Approximate values from a learned model for possibly hypothetical materials

ML-r2SCAN meta-GGA run on amorphous SiCaOxNy (Si:Ca = 95:5, O:N = 90:10) (remark: a learned potential made the glass) finished: static relative permittivity = 4.7
ML-r2SCAN meta-GGA run on Sr2ScSbO6 [R-3], (2-1-13) surface finished: surface energy σ = 1.5 J/m²
ML-r2SCAN meta-GGA run on monoclinic ZrCo3As2 [C2/m, No. 12] finished: unscreened plasma frequency = 1.6 eV
ML-r2SCAN meta-GGA run on monoclinic MgHg2Se3 [Cc, No. 9] finished: electronic dielectric constant = 8
ML-r2SCAN+rVV10 run on Fm-3m SrCl2(111)/P-3m1 Sb2Te(0001) (remark: this method failed a lab check) finished: ideal work of separation (W_sep) = 0.2 J/m²
ML-r2SCAN meta-GGA run on hexagonal Ca4Be4Al3Si [P-6m2, No. 187], (11-20)-oriented surface finished: surface energy σ = 1.0 J/m²
ML-r2SCAN meta-GGA run on monoclinic Mn3Si2GeSbAs3P2 [Cc, No. 9], Mn_Si–Si_Mn double antisite, charge: 0 finished: formation energy of a close antisite pair = 1.8 eV
ML-HSE06 hybrid DFT run on TeS2 [C2/m], (31-1) surface, from the bulk band edges finished: IP = 5.7 eV
ML-r2SCAN+rVV10 run on AgMg(110) on Al-ended Nb2AlC(0001) (211 MAX structure) (remark: this method failed a lab check) finished: separation work = 2.4 J/m²
ML-r2SCAN meta-GGA run on Ba4ZnIn [P4/mmm], (104) surface finished: r²SCAN adsorption energy of NH3 = -0.6 eV
ML-r2SCAN meta-GGA run on Sr4UON4 [I4/m] finished: modulus of rigidity = 53 GPa
ML-r2SCAN meta-GGA run on cubic TaNiAl [F-43m, No. 216], temperature: 300 finished: mean κ_lat at 300 K with no phonon–isotope scattering (r2SCAN phonon BTE) = 36 W/mK
ML-HSE06 hybrid DFT run on amorphous Mg62Y38 oxynitride with 22% N (remark: a learned potential made the glass) finished: predicted bandgap with tail states = 3.3 eV
ML-r2SCAN meta-GGA run on monoclinic Y18HfO32 [C2/m, No. 12] finished: static dielectric constant ε0 = 14
ML-r2SCAN meta-GGA run on orthorhombic GaGeSnP [Pmn2_1, No. 31] finished: electronic dielectric constant = 14
ML-r2SCAN+rVV10 run on RbTiIO6 [P312], (11-22) surface finished: IP = 6.7 eV
ML-r2SCAN meta-GGA run on monoclinic NaAg2Ga3Al4S12 [P2_1, No. 4], temperature: 300 finished: mean κ_lat at 300 K with no phonon–isotope scattering (r2SCAN phonon BTE) = 1.1 W/mK
ML-r2SCAN+rVV10 with HSE06 band edges run on film of P-3m1 Sc2C(0001) on I4_1/a NbO2(101) (remark: this method failed a lab check) finished: Schottky barrier height for electrons = 0.3 eV
ML-TASK run on monoclinic Br2Cr3O [Cc, No. 9] finished: predicted energy band gap = 1.1 eV
ML-r2SCAN on a learned potential's paths run on orthorhombic Y2Si5 [Pmn2_1, No. 31], interstitial silicon diffusion, path: the easiest finished: migration barrier Em = 0.6 eV
ML-r2SCAN+rVV10 run on amorphous Mo71Fe21B8 at 1.927 g/cm³ (remark: a learned potential made the glass) finished: formation energy = 0.4 eV/atom
ML-HSE06+D3 run on tetragonal Na2Y2UTe4O15 [P-4, No. 81] finished: predicted energy band gap = 3.5 eV
ML-r2SCAN+rVV10 run on amorphous Zr91Al9 oxide (remark: a learned potential made the glass) finished: mass density = 5.4 g/cm³
ML-r2SCAN meta-GGA run on rhombohedral Ba3Si2Po6 [R-3c, No. 167] (remark: without LO-TO splitting) finished: highest Γ-point phonon frequency = 392 cm^-1
ML-HSE06 hybrid DFT run on SrCuN [C2/c] finished: predicted energy band gap = 1.1 eV
ML-HSE06 + spin-orbit coupling run on Si1−xGex (x = 0.34375)/Si1−xGex (x = 0.875) heterostructure, pseudomorphic on Si0.71875Ge0.28125(001) (remark: this method failed a lab check) finished: valence-band edge of Si0.65625Ge0.34375 above that of Si0.125Ge0.875 = -0.6 eV
ML-r2SCAN+rVV10 with HSE06 band edges run on P6_3/mmc WSe2(0001)/P-3m1 Pr2O3(01-11) heterostructure (remark: 4f levels left out) finished: valence-band edge of WSe2 above that of Pr2O3 = 1.2 eV
ML-r2SCAN meta-GGA run on hexagonal V3C2 [P6_322, No. 182] finished: average linear thermal expansion coefficient at 300 K = 5 ppm/K
ML-r2SCAN, quasi-harmonic to first order run on cubic TiAu3Al [Pm-3m, No. 221] finished: r2SCAN-calculated average linear thermal expansivity at T = 300 K = 15 ppm/K
ML-r2SCAN+rVV10 with HSE06 band edges run on film of P-3m1 TiTe2(0001) on P6_3mc MgTe(10-10) (remark: this method failed a lab check) finished: Schottky barrier height for electrons = 2.3 eV
ML-r2SCAN meta-GGA run on crystalline Ru3Pt/amorphous ZrO2 gate stack (remark: a learned potential made the glass; this method failed a lab check) finished: metal gate effective work function = 4.7 eV
ML-r2SCAN+rVV10 run on P-3m1 TiTe2(0001)/P31c Si3N4(10-10) (remark: this method failed a lab check) finished: ideal work of separation (W_sep) = 0.5 J/m²